# Output of a DFT surrogate (not calculations)

Crystal  Symmetry  Case  Functional  Remark  Result
Ti2W3B6  I41md  -  ML-DFT (r2SCAN)  -  ε_2^inter(3 eV) 15
tetragonal RuAu  P4/mmm, tetragonal  -  ML-DFT (r2SCAN)  -  real part of the dielectric constant at a wavelength of 633 nm -20
Pt (001) on top of B-terminated W2B (001)  -  -  ML-r2SCAN+rVV10  this method failed a lab check  contact angle 20 deg
orthorhombic Ca2InSbN4  Pmn21, orthorhombic  indium antisite on the calcium site  ML-r2SCAN with HSE06 band edges  further charges may be stable  donor level (+/0) below E_c 0.0 eV